Properties predicted by machine learning (not calculations)

ML-r2SCAN+U run on IrGa₂(PO₄)₃ [P2/m] finished: net moment = 0.000 μB per atom